Properties predicted by machine learning (not simulated directly)

We ran ML-r2SCAN on CsTh$_2$As$_3$ [I4mm, no. 107] and found that its bulk modulus B is 48 GPa.